Estimates, from a fitted model

For each compound: ML-estimated highest phonon frequency [cm⁻¹]; ML-estimated enthalpy of formation from the elements [eV per atom]; ML-estimated Debye temperature [K]
H4Hg2BrO = 2300 -0.43 130
RhIr<sub>0.98</sub>Ru<sub>0.02</sub>F<sub>6</sub> = 590 -1.55 277
Rb3SbS3 = 320 -1.12 158
AuO2Hg3 = 490 -0.34 127
AsC3 = 1600 0.42 367
Rb<sub>2</sub>PtN<sub>2</sub> = 1100 -0.21 183
Sr2TaVO7 = 920 -3.14 378
K0.8Li0.2O3Cl = 1000 -0.83 265
TiMnMoO<sub>7</sub> = 940 -2.29 377
Li<sub>2</sub>Ca(WO<sub>4</sub>)<sub>2</sub> = 910 -2.56 365
Cd2Cl22IrK14 = 280 -1.90 192
NaNbB<sub>2</sub>O<sub>6</sub> = 1300 -2.67 489
Ca2MgSi3 = 400 -0.44 453
Ge<sub>3</sub>Bi<sub>6</sub>PbSe<sub>14</sub> = 210 -0.35 178
ZrSn<sub>0.97</sub>Ge<sub>0.03</sub>Se = 230 -1.10 332
C2CoNa = 1500 0.13 428
KFeAs = 290 -0.40 242
NiIr<sub>2</sub>O<sub>4</sub> = 660 -0.89 312
P-6c2 RbP(GeO<sub>3</sub>)<sub>3</sub> = 1100 -2.15 450
Ba0.92Ca0.08O = 280 -2.89 292
Ta<sub>2</sub>Co<sub>2</sub>I<sub>6</sub>O<sub>23</sub> = 890 -1.00 281
GaCoS<sub>3</sub> = 420 -0.72 301
La<sub>2</sub>Nd<sub>4</sub>O<sub>9</sub> = 520 -3.73 355
Er<sub>2</sub>Be<sub>2</sub>FeH<sub>12</sub> = 2100 -0.36 503
Co<sub>2</sub>V<sub>0.8</sub>I<sub>1.2</sub>O<sub>7</sub> = 920 -1.35 338
K<sub>2</sub>NaIn<sub>0.97</sub>Ce<sub>0.03</sub>F<sub>6</sub> = 530 -3.03 336
Cs<sub>3</sub>Lu<sub>3</sub>Tl<sub>3</sub>VS<sub>10</sub> = 390 -1.48 170
TiPr<sub>2</sub>ZnO<sub>6</sub> = 700 -3.28 435
LiP<sub>3</sub> = 550 -0.35 382
K2NaFe0.99Cr0.01F6 = 540 -2.94 389
N2Ni2 = 560 0.13 523
Na<sub>2</sub>Ni(WO<sub>4</sub>)<sub>2</sub> = 920 -2.12 372